Machine-learning estimates, not calculations

We ran surrogate hybrid DFT (HSE06) on the Y-P pair (Y_{Ti}–P_{O}) in anatase TiO2 (remark: shallow levels aren't counted) and found that its (1+/2-) CTL above the VBM is 2.81 eV.
When the Cl-Mg pair (Cl_{i}–Mg_{La}) in rhombohedral AlLaO3 in R-3c, no. 167 is calculated with surrogate hybrid DFT (HSE06) (remark: shallow levels aren't counted), the (1+/0) CTL above the VBM is 0.76 eV.